Machine-learning estimates, not calculations

compound  method  remark  result
tungsten diphosphide (111) [Cmc2$_{1}$]/silver aluminum sulfide (101) [I$\bar{4}$2d] junction  ML-estimated r2SCAN+rVV10  this method failed a lab check: work of separation  work of separation (WoS) 1.19 J/m2
tantalum hemicarbide (01$\bar{1}$1) [P$\bar{3}$m1]/lanthanum chromite (100) [Pnma] junction  ML-estimated r2SCAN+rVV10  this method failed a lab check: work of separation  work of separation (WoS) 2.8 J/m2
ζ-Fe2N-structured divanadium carbide (110) with a platinum (001) overlayer  ML-estimated r2SCAN+rVV10  this method has passed no lab check, and failed one on pairs that react  interfacial cleavage energy 5.3 J/m2
Pm-3m Pd3Sn(100) on Pmc21 InGaN2(100) [wurtzite (11-20)]  ML-estimated r2SCAN+rVV10  this method failed a lab check: work of separation  work of separation (WoS) 2.23 J/m2
barium hexafluorostannate (11$\bar{2}$0) [R$\bar{3}$]/hafnium oxide (001) [P4$_{2}$/nmc] junction  ML-estimated r2SCAN+rVV10  -  work of separation (WoS) 1.43 J/m2
zinc (0001) [P6$_{3}$/mmc]/ScAl$_{3}$C$_{3}$ (0001) [P6$_{3}$/mmc] junction  ML-estimated r2SCAN+rVV10  this method failed a lab check: work of separation  work of separation (WoS) 1.88 J/m2
Cu(001) on NaTaO3(001) (orthorhombic perovskite structure)  ML-estimated r2SCAN+rVV10  this method failed a lab check: a work of adhesion's change between two substrates  interfacial cleavage energy 0.89 J/m2
vanadium (110) [Im$\bar{3}$m]/rubidium hexachloroplatinate (110) [Fm$\bar{3}$m] junction  ML-estimated r2SCAN+rVV10  this method failed a lab check: work of separation  work of separation (WoS) 2.06 J/m2
ScNiSb (100) [F$\bar{4}$3m]/silver gallium selenide (101) [I$\bar{4}$2d] junction  ML-estimated r2SCAN+rVV10  -  work of separation (WoS) 1.25 J/m2
YGe$_{3}$ (001) [Cmcm]/Co$_{2}$MnGa (111) [Fm$\bar{3}$m] junction  ML-estimated r2SCAN+rVV10  -  work of separation (WoS) 3.6 J/m2
Pm-3m NbO(110) on Cmcm CaPtO3(110)  ML-estimated r2SCAN+rVV10  this method failed a lab check: work of separation  work of separation (WoS) 3.95 J/m2
TmAu (111) [Pm$\bar{3}$m]/V$_{3}$Ge (111) [Pm$\bar{3}$n] junction  ML-estimated r2SCAN+rVV10  -  work of separation (WoS) 3.01 J/m2
molybdenum (110) [Im$\bar{3}$m]/CaGeN$_{2}$ (110) [I$\bar{4}$2d] junction  ML-estimated r2SCAN+rVV10  this method failed a lab check: work of separation  work of separation (WoS) 2.66 J/m2
ZrW$_{2}$ (100) [Fd$\bar{3}$m]/Cu$_{3}$Au (100) [Pm$\bar{3}$m] junction  ML-estimated r2SCAN+rVV10  -  work of separation (WoS) 4.45 J/m2
cobalt disilicide (111) [Fm$\bar{3}$m]/Hf$_{5}$Te$_{4}$ (110) [I4/m] junction  ML-estimated r2SCAN+rVV10  -  work of separation (WoS) 1.49 J/m2
F-43m CdTe(100) on I4/mmm Na4OI2(001)  ML-estimated r2SCAN+rVV10  -  work of separation (WoS) 0.35 J/m2
P4/nmm ZrS(001) on Pnma CaSnO3(010)  ML-estimated r2SCAN+rVV10  this method failed a lab check: work of separation  work of separation (WoS) 1.09 J/m2
potassium sulfate (001) [Pnma]/SrMg$_{2}$Sb$_{2}$ (10$\bar{1}$1) [P$\bar{3}$m1] junction  ML-estimated r2SCAN+rVV10  -  work of separation (WoS) 0.41 J/m2
PtCoO$_{2}$ (01$\bar{1}$2) [R$\bar{3}$m]/calcium sulfate (100) [Cmcm] junction  ML-estimated r2SCAN+rVV10  this method failed a lab check: work of separation  work of separation (WoS) 0.88 J/m2
HfRu (110) [Pm$\bar{3}$m]/palladium monosilicide (111) [Pnma] junction  ML-estimated r2SCAN+rVV10  -  work of separation (WoS) 3.91 J/m2
Nb$_{3}$Au (111) [Pm$\bar{3}$n]/SrMg$_{2}$Bi$_{2}$ (0001) [P$\bar{3}$m1] junction  ML-estimated r2SCAN+rVV10  this method failed a lab check: work of separation  work of separation (WoS) 1.95 J/m2
zirconium silicon selenide (001) [P4/nmm]/ThNiSn (110) [F$\bar{4}$3m] junction  ML-estimated r2SCAN+rVV10  this method failed a lab check: work of separation  work of separation (WoS) 1.06 J/m2
zirconium disilicide (001) [Cmcm]/YRh$_{2}$ (110) [Fd$\bar{3}$m] junction  ML-estimated r2SCAN+rVV10  -  work of separation (WoS) 3.96 J/m2
scandium monotelluride (10$\bar{1}$0) [P6$_{3}$/mmc]/CaZn$_{2}$P$_{2}$ (0001) [P$\bar{3}$m1] junction  ML-estimated r2SCAN+rVV10  this method failed a lab check: work of separation  work of separation (WoS) 0.29 J/m2